# Estimates from a network trained on simulations for possibly hypothetical materials

[ML-r²SCAN] Mo3In2SnRh3 [C2]: plasma energy = 2.20 eV
[ML-r²SCAN] SrNiSi2 [Cmcm]: plasma energy = 4.63 eV
[ML-r²SCAN+rVV10] NiPd2Se6 [C2/m]: plasma energy = 2.20 eV
[ML-r²SCAN] Sr3Ni2Cu4P6 [Immm]: plasma energy = 3.68 eV